Estimates, from a fitted model

# ML-estimated electron effective mass [m0]; ML-estimated thermal conductivity [W/(m K)]; ML-estimated bulk modulus [GPa]
BaNiSeO5: 0.66 2.66 65
YTl10Sb3Se9S2: 0.256 0.295 23.9
BiSi: 0.241 10.8 37.9
AlZn2.94InCu0.06O6: 0.312 13.0 165
Pb0.96Sn0.04Se: 0.0484 1.50 52
CdSe0.1O0.9: 0.167 3.46 132
MnCr3GeAs5: 0.73 3.22 93
Tb2PdSe4: 0.385 1.52 72
SmAlIn3Sb4As: 0.085 1.14 54
Ba2GeAs2: 0.64 1.08 38.4
NbCr2Cu3Te2S4: 1.81 1.25 64
Fm-3m Pb0.99Eu0.01Te: 0.055 2.03 40.8
SbTeCl: 0.286 1.17 26.3
LiAl(SO4)2 (lithium aluminium sulfate): 0.68 3.03 48.3
GdBiS2O: 0.199 1.92 70
Cd0.3625Cu1.0875In1.1Hf0.45O4: 1.89 2.65 171